ML estimates

Calculations on AlScSiOxNy glass (Al:Sc:Si = 54:30:16, O:N = 50:50) with ML-DFT-r2SCAN (remark: a learned potential made the glass) yield a static k value of 12.9.
Calculations on amorphous In77Sn12Si11 oxide with ML-DFT-r2SCAN (remark: a learned potential made the glass) yield a static k value of 14.8.
With ML-DFT-r2SCAN, we obtain for amorphous Al59Si31N10 oxide (remark: a learned potential made the glass) a static k value of 6.73.
With ML-DFT-r2SCAN, we obtain for In0.45Ge0.23Ta0.21Zr0.11O1.88 glass (remark: a learned potential made the glass) a static k value of 15.5.
With ML-DFT-r2SCAN, we obtain for Ti0.51Ta0.35Ba0.14O2.035 glass (remark: a learned potential made the glass) a static k value of 22.7.
Calculations on amorphous Si77Hf13Te10 oxide with ML-DFT-r2SCAN (remark: a learned potential made the glass) yield a static k value of 5.52.
With ML-DFT-r2SCAN, we obtain for Ge0.22Te0.17Se0.61 glass (remark: a learned potential made the glass) a static k value of 10.5.
Calculations on amorphous S95W5 oxide with ML-DFT-r2SCAN (remark: a learned potential made the glass) yield a static k value of 6.64.
Calculations on Ta0.46Ti0.42Nb0.12O2.29 glass with ML-DFT-r2SCAN (remark: a learned potential made the glass) yield a static k value of 23.5.
Calculations on amorphous Ge83Hf17 oxide with ML-DFT-r2SCAN (remark: a learned potential made the glass) yield a static k value of 7.47.
Calculations on Ga0.29Hf0.26Se0.13S0.32 glass with ML-DFT-r2SCAN (remark: a learned potential made the glass) yield a static k value of 18.1.
Calculations on SiAlOxNy glass (Si:Al = 89:11, O:N = 48:52) with ML-DFT-r2SCAN (remark: a learned potential made the glass) yield a static k value of 6.74.
With ML-DFT-r2SCAN, we obtain for SiBiOxNy glass (Si:Bi = 88:12, O:N = 43:57) (remark: a learned potential made the glass) a static k value of 8.3.
With ML-DFT-r2SCAN, we obtain for amorphous Ti72Al28 oxide (remark: a learned potential made the glass) a static k value of 23.1.
With ML-DFT-r2SCAN, we obtain for Ge0.16Si0.12Te0.11Se0.61 glass (remark: a learned potential made the glass) a static k value of 8.2.
Calculations on SiBaZrOxNy glass (Si:Ba:Zr = 82:9:9, O:N = 91:9) with ML-DFT-r2SCAN (remark: a learned potential made the glass) yield a static k value of 6.19.
With ML-DFT-r2SCAN, we obtain for Si0.23Te0.41Se0.36 glass (remark: a learned potential made the glass) a static k value of 10.2.
With ML-DFT-r2SCAN, we obtain for amorphous C53Zr30N17 at 3.254 g/cm³ (remark: a learned potential made the glass) a static k value of 15.9.
Calculations on Sn0.57Zn0.19In0.12Hf0.12O1.75 glass with ML-DFT-r2SCAN (remark: a learned potential made the glass) yield a static k value of 15.5.
Calculations on Te0.54La0.26Ta0.2O1.97 glass with ML-DFT-r2SCAN (remark: a learned potential made the glass) yield a static k value of 19.0.
With ML-DFT-r2SCAN, we obtain for Ta0.37La0.27Ge0.18Ti0.18O2.05 glass (remark: a learned potential made the glass) a static k value of 18.9.
Calculations on Nb0.95Sr0.05O2.425 glass with ML-DFT-r2SCAN (remark: a learned potential made the glass) yield a static k value of 23.9.
With ML-DFT-r2SCAN, we obtain for amorphous Si29Se42Te29 (remark: a learned potential made the glass) a static k value of 7.8.
Calculations on ZrAlOxNy glass (Zr:Al = 84:16, O:N = 55:45) with ML-DFT-r2SCAN (remark: a learned potential made the glass) yield a static k value of 26.4.
With ML-DFT-r2SCAN, we obtain for Si0.68Zr0.32O2 glass (remark: a learned potential made the glass) a static k value of 7.09.
Calculations on amorphous Sn68Mg32 oxide with ML-DFT-r2SCAN (remark: a learned potential made the glass) yield a static k value of 13.6.
With ML-DFT-r2SCAN, we obtain for amorphous Si73Fe27 oxynitride with 43% N (remark: a learned potential made the glass) a static k value of 7.7.
With ML-DFT-r2SCAN, we obtain for Sn0.52Zr0.41Ga0.07O1.965 glass (remark: a learned potential made the glass) a static k value of 17.1.
With ML-DFT-r2SCAN, we obtain for Y0.45N0.36H0.19 glass (ρ = 2.331 g/cm³) (remark: a learned potential made the glass) a static k value of 16.4.
Calculations on HfSiYOxNy glass (Hf:Si:Y = 76:17:7, O:N = 67:33) with ML-DFT-r2SCAN (remark: a learned potential made the glass) yield a static k value of 19.5.
Calculations on amorphous Ni58Ta32Hf10 oxide with ML-DFT-r2SCAN (remark: a learned potential made the glass) yield a static k value of 16.1.
Calculations on HfBaNbOxNy glass (Hf:Ba:Nb = 88:7:5, O:N = 95:5) with ML-DFT-r2SCAN (remark: a learned potential made the glass) yield a static k value of 19.2.